| Formula | Symmetry | Case | Theory | Remark | Result |
|---|---|---|---|---|---|
| LaAs3O9 | No. 11 | As-on-La antisite defect (As(La)) | ML-DD-RSH-CAM | further charges may be stable | (+1/0) charge transition level above the VBM 2.4 eV |
| CaMg8Ba3S12 (2-10) surface | No. 1 | - | ML-DFT (r2SCAN) | - | surface energy 0.6 J m-2 |
| non-crystalline Mg0.5Si0.5O1.206N0.196 | - | - | ML-DFT (r2SCAN) | a learned potential made the glass | estimated E_g including tail states 3.5 eV |
| SrFeSi2O6 | No. 87 | - | ML-r2SCAN+U | - | formation energy from the elements -2.9 eV/atom |
| ScZn2Cd | Fm-3m | - | ML-DFT (r2SCAN) | - | estimated bandgap energy 0.0 eV |
| In0.1875Al0.25Ga0.5625As/In0.4375Al0.3125Ga0.25P on Al0.75Ga0.25As(001) | - | - | ML-HSE06 + spin-orbit coupling | this method failed a lab check | electron barrier from the first layer into the second layer 0.1 eV |
| non-crystalline As14Se38B48 | - | - | ML-r2SCAN+rVV10 | a learned potential made the glass | Young's modulus of elasticity 50 GPa |
| I4/mmm Pt2Si(100) on Pbca PdS2(001) | - | - | ML-r2SCAN+rVV10 with HSE06 band edges | this method failed a lab check | Φ_Bn 0.4 eV |
| TiHfW2 (331) surface | No. 225 | - | ML-DFT (r2SCAN) | - | surface energy 2.4 J m-2 |
| CuPd(110)/HfN(110) | - | - | ML-r2SCAN+rVV10 | this method failed a lab check | ideal work of separation (W_sep) 3.6 J m-2 |
| a-Ge0.6Hf0.4O2/GaN insulator-semiconductor interface | - | - | ML-r2SCAN with hybrid band edges | a learned potential made the glass; this method failed a lab check | electron injection barrier 1.5 eV |
| Zn4MnS5 | No. 8 | - | ML-r2SCAN and PBEsol+U | - | ε_s 9 |
| Zn(0001)/La2O3(0001) | - | - | ML-r2SCAN+rVV10 | this method failed a lab check | ideal work of separation (W_sep) 0.7 J m-2 |
| Cr3Zr on amorphous Al2O3 | - | - | ML-DFT (r2SCAN) | a learned potential made the glass | unrelaxed work of separation 3.0 J m-2 |
| arsenene monolayer/Y(0001) interface | - | - | ML-r2SCAN+rVV10 | - | unrelaxed work of separation W_sep 4.0 J m-2 |
| MgMnAlO4 (001) surface | No. 74 | from the bulk band edges | ML-DFT (r2SCAN) | - | IP 5.6 eV |
| ScBNF5 | Pbca | - | ML-r2SCAN+rVV10 | - | hole mass 13 m₀ |
| Hf2CI2 | No. 164 | - | ML-DFT (r2SCAN) | - | K_0 40 GPa |
| Sn3O4 (tritin tetroxide) | No. 12 | neutral O vacancy defect (Vac(O)), at the O-rich extreme | ML-HSE06+D3 | - | formation enthalpy 3.9 eV |
| Mg(0001)/B-terminated ReB2(0001) | - | - | ML-r2SCAN+rVV10 | this method failed a lab check | ideal work of separation (W_sep) 2.2 J m-2 |
| AlTe bilayer | - | - | ML-r2SCAN+rVV10 | this method failed a lab check | interfacial work of separation 0.21 J m-2 |
| La5SbSi2 | No. 140 | - | ML-DFT (r2SCAN) | - | G-modulus 26 GPa |
| GaTi2S4 (100) surface | No. 227 | - | ML-DFT (r2SCAN) | - | surface energy 0.5 J m-2 |
| Fm-3m Au(110) contact on Fm-3m Na2S(111), fit 3 | - | - | ML-r2SCAN+rVV10 with HSE06 band edges | this method failed a lab check | Φ_Bn 1.4 eV |